Within ML-r2SCAN with HSE06 band edges, a film of HfGa3 on H-terminated diamond (110) (remark: this method failed a lab check) is found to have an n-type SBH of 4.91 eV.
Ni4B3 on ZnO(000-1) was studied in ML-r2SCAN with HSE06 band edges (remark: this method failed a lab check), where its n-type SBH equals -0.19 eV.
a film of Nb3Ga on 3C-SiC (001) was studied in ML-r2SCAN with HSE06 band edges (remark: this method failed a lab check), where its n-type SBH equals 0.40 eV.
Within ML-r2SCAN with HSE06 band edges, a film of YZn3 on Si (001), with Ge segregation (remark: this method failed a lab check) is found to have an n-type SBH of 0.18 eV.
Mo2B on O-terminated diamond(001) was studied in ML-r2SCAN with HSE06 band edges (remark: this method failed a lab check), where its n-type SBH equals 2.95 eV.
Within ML-r2SCAN with HSE06 band edges, ZrIr2 on β-Ga2O3(100) (remark: this method failed a lab check) is found to have an n-type SBH of 0.28 eV.
TiRu on InP(001) was studied in ML-r2SCAN with HSE06 band edges (remark: this method failed a lab check), where its n-type SBH equals 0.33 eV.
a film of Sr5Si3 on H-terminated diamond (111) was studied in ML-r2SCAN with HSE06 band edges (remark: this method failed a lab check), where its n-type SBH equals 3.38 eV.
a film of AuAl2 on AlN (0001) was studied in ML-r2SCAN with HSE06 band edges (remark: this method failed a lab check), where its n-type SBH equals 2.50 eV.
Within ML-r2SCAN with HSE06 band edges, a film of Lu3Si5 on ZnSe (110) (remark: this method failed a lab check) is found to have an n-type SBH of 0.66 eV.
a film of Zr3Si2 on O-terminated diamond (001) was studied in ML-r2SCAN with HSE06 band edges (remark: this method failed a lab check), where its n-type SBH equals 3.18 eV.
Within ML-r2SCAN with HSE06 band edges, a film of ZrCo2 on InAlAs2 (001) (remark: this method failed a lab check) is found to have an n-type SBH of 0.47 eV.
Within ML-r2SCAN with HSE06 band edges, a film of ScCo on Ge (110) (remark: this method failed a lab check) is found to have an n-type SBH of 0.39 eV.
a film of Ti5Sn3 on Si (001), with O segregation was studied in ML-r2SCAN with HSE06 band edges (remark: this method failed a lab check), where its n-type SBH equals 0.35 eV.
Within ML-r2SCAN with HSE06 band edges, Cr on AlGaN2(10-10) (remark: this method failed a lab check) is found to have an n-type SBH of 1.68 eV.
a film of ScIn3 on CdZnTe2 (110) was studied in ML-r2SCAN with HSE06 band edges (remark: this method failed a lab check), where its n-type SBH equals 0.41 eV.
Within ML-r2SCAN with HSE06 band edges, a film of LaZn4 on H-terminated diamond (001) (remark: this method failed a lab check) is found to have an n-type SBH of 4.17 eV.
a film of RhPb2 on Ga2AsSb (110) was studied in ML-r2SCAN with HSE06 band edges (remark: this method failed a lab check), where its n-type SBH equals 0.21 eV.
Within ML-r2SCAN with HSE06 band edges, a film of Ru2B3 on O-terminated diamond (110) (remark: this method failed a lab check) is found to have an n-type SBH of 3.39 eV.
a film of Rh on AlGaN2 (0001) was studied in ML-r2SCAN with HSE06 band edges (remark: this method failed a lab check), where its n-type SBH equals 2.60 eV.
Within ML-r2SCAN with HSE06 band edges, a film of HfNi2Si2 on H-terminated diamond (110) (remark: this method failed a lab check) is found to have an n-type SBH of 4.91 eV.
Within ML-r2SCAN with HSE06 band edges, a film of TiIr on AlGaN2 (000-1) (remark: this method failed a lab check) is found to have an n-type SBH of 1.64 eV.
a film of GdSi on c-BN (001) was studied in ML-r2SCAN with HSE06 band edges (remark: this method failed a lab check; 4f levels left out), where its n-type SBH equals 3.34 eV.
CoGa3 on c-BN(001) was studied in ML-r2SCAN with HSE06 band edges (remark: this method failed a lab check), where its n-type SBH equals 3.19 eV.